Surrogate-model predictions

estimated HSE06 gives interstitial Ru in the +3 charge state in Si2N2O (orthorhombic) a long-range migration barrier of 1.08 eV.
ML-r2SCAN gives interstitially diffusing Re with charge +3 in Ga2O3 (β-phase) an energy barrier for diffusion (excluding formation) of 1.37 eV.
ML-predicted HSE06 gives a complex of arsenic at a silicon site and a Zn_Si substitution in α-quartz SiO2 (space group P3221) a neutral binding energy of 4.25 eV.
ML-HSE06 predicts that Cl substituting for C directly beside the N-on-C substitution in 4H-SiC has a pair binding energy (Cl_C(-1) + N_C(+1) + e⁻ → Cl_C–N_C(-1)) of 0.82 eV.
ML-estimated HSE06 gives Li on Hf's site next to Sr on Hf's site in monoclinic HfO2 (space group P21/c) a binding energy (positive if they attract) (Li_Hf(-3) + Sr_Hf(-2) → Li_Hf–Sr_Hf(-5)) of -0.89 eV.
surrogate HSE06 predicts that I on Si's site next to interstitial Ni in zinc-blende SiGe (space group F-43m) (an ordered alloy) (remark: shallow levels aren't counted) has a thermodynamic charge transition level (0/-1) from the valence band of 0.96 eV.
ML-estimated HSE06 gives the Hf_Zr substitutional defect and the In_Zr substitutional defect side by side in monoclinic ZrO2 (space group P21/c) an association energy for Hf_Zr(0) + In_Zr(-1) → Hf_Zr–In_Zr(-1) of 0.01 eV.
ML-estimated HSE06 predicts that In at a Si site paired with a N atom at an interstitial site in silicon has a binding energy in the neutral charge state of 1.45 eV.
ML-r2SCAN predicts that S interstitial, q = +2 in zircon, ZrSiO4 has an energy barrier for diffusion (excluding formation) of 1.36 eV.
ML-predicted HSE06 gives La on Ti's site next to interstitial Be in rutile TiO2 a binding energy of the +2 complex of 0.09 eV.
ML-predicted HSE06 predicts that a vacancy left by a missing C atom with one B atom in place of a host C atom as its nearest neighbour in diamond (remark: shallow levels aren't counted) has a -1/-2 thermodynamic level (from VBM) of 3.28 eV.
ML-predicted HSE06 gives Fe at a site normally held by Ga as a nearest neighbour of the F_i defect in zinc-blende GaAs (remark: shallow levels aren't counted) a thermodynamic +1/0 level above the valence band of 0.02 eV.
ML-HSE06 predicts that Zr on the In sublattice adjacent to an extra Fe atom between lattice sites in bixbyite In2O3 (space group Ia-3) (remark: shallow levels aren't counted) has a E(+3/+2) − E_VBM of 1.56 eV.
ML-HSE06 predicts that the 1NN complex of the Fe_i defect with Cl occupying one O site in hafnon, HfSiO4 has a binding energy, neutral complex from neutral partners of 0.77 eV.
ML-HSE06 gives the 1NN complex of As at a site normally held by W with a single O atom replacing S in bulk 2H-WS2 a binding energy with pair and constituents neutral of 0.04 eV.
ML-HSE06 predicts that Ge on La's site next to Y on Al's site in rhombohedral LaAlO3 (remark: shallow levels aren't counted) has a transition level above valence band (-1/-3) of 4.9 eV.
ML-estimated HSE06 gives S substituting for O directly beside Y at a site normally held by Ge in α-quartz GeO2 (space group P3121) (remark: shallow levels aren't counted) a ε(+1/0) measured down from the conduction band edge of 3 eV.
estimated HSE06 predicts that interstitial Mn next to interstitial Mn in hexagonal La2O3 (remark: shallow levels aren't counted) has a E(-1/-2) − E_VBM of 4.58 eV.
estimated HSE06 predicts that a single F atom replacing O directly beside Ga on the O sublattice in bixbyite Y2O3 has a pair binding energy at total charge +2 of 0.18 eV.
ML-predicted HSE06 predicts that Re on Ga's site next to W on Zn's site in crystalline InGaZnO4, with Ga and Zn ordered in rows has a binding energy (positive if they attract) (between neutral defects) of 0.51 eV.
ML-predicted HSE06 predicts that Zr replacing an Al atom beside Cd replacing an Al atom in wurtzite AlN (space group P63mc) (remark: shallow levels aren't counted) has a thermodynamic +1/0 level above the valence band of 0.44 eV.
ML-estimated HSE06 gives Hf at a site normally held by Ga and one S atom in place of a host As atom side by side in CuAu-I ordered InGaAs2 (space group P-4m2) (an ordered alloy) a binding energy (positive if they attract) (between neutral defects) of -0.02 eV.
surrogate HSE06 gives substitutional Li on the B sublattice next to Lu at a B site in zinc-blende BAs a binding energy (positive if they attract) (between neutral defects) of 0.69 eV.
surrogate HSE06 gives one N atom in an interstitial position in the first coordination shell of the O_i defect in wurtzite GaN (space group P63mc) a binding energy of the complex formed via N_i(+2) + O_i(+1) → N_i–O_i(+3) of 1.38 eV.
ML-predicted HSE06 gives N on interstitial sites with charge +1 in LiTaO3 (rhombohedral) a diffusion barrier of 1.5 eV.
estimated r2SCAN gives diffusing Si interstitials in the +2 charge state in zinc-blende ZnS a migration barrier of 0.88 eV.
estimated HSE06 gives the Cl_i defect and a single C atom replacing Mg side by side in rock-salt MgO (remark: shallow levels aren't counted) a position of the +3/+2 level above the VBM of 1.92 eV.
estimated r2SCAN predicts that C migration by the vacancy mechanism in Sc2O3 (space group Ia-3) (bixbyite, on O's site, paired with a vacancy of O, charge -2) has an activation energy for migration of 3.45 eV.
estimated HSE06 predicts that the Li_Si-Sn_Si complex in β-Si3N4 has a binding energy for E_F pinned at the valence band's top of 0.57 eV.
estimated HSE06 gives one Ni atom in an interstitial position and F at an interstitial site side by side in α-Al2O3 a complex binding energy for total charge +2 of 0.92 eV.
estimated HSE06 gives a La_Ga substitution next to a Cr atom at an interstitial site in zinc-blende GaP a reaction energy gain for La_Ga(0) + Cr_i(+1) → La_Ga–Cr_i(+1) of 0.25 eV.
estimated HSE06 predicts that interstitial Se in the +4 charge state in HfZrO4 (space group Pc) (ordered ferroelectric) has a migration barrier of 2.2 eV.